Properties predicted by machine learning for materials that may not exist.

According to ML-r²SCAN+rVV10 with HSE06 band edges, the Pt(001)–LaAlO₃(101̄4) interface has a Schottky barrier Φn of 2.37 eV.
At the ML-r2SCAN meta-GGA level, crystalline La3ZrC4 on amorphous Al2O3 (remark: a learned potential made the glass; this method failed a lab check) shows an EWF of 3.38 eV.
At the ML-r²SCAN with HSE06 band edges level, a Nb₂AlC/SiGe(100) Schottky junction (remark: this method failed a lab check) shows a Schottky barrier Φn of 0.51 eV.
At the ML-r2SCAN meta-GGA level, a (0001) slab of Rh₆WTi [P6₃/mmc] shows a specific surface energy of 2.47 J/m².
According to ML-r²SCAN+U, Sn₃Ni₂Mn₃Ca₈O₂₁ [P1̄] has a hole mass of 1.73 m₀.
At the ML model of the study of a defect (r²SCAN, against HSE06's band edges) level, B on V's site in Bi24V2O41 [P222] (remark: further charges may be stable) shows a defect formation energy E_f (EF at midgap, most favorable chemical potentials) of 0.47 eV.
According to ML-r2SCAN meta-GGA, a (011̄5) slab of VRh₄Fe₃ [R3̄m] has a workfunction of 4.38 eV.
According to ML-r2SCAN meta-GGA, glassy iron-boron-tellurium (44 at.% Fe, 37 at.% B and 19 at.% Te) (remark: a learned potential made the glass) has a per-atom formation energy of 0.13 eV atom⁻¹.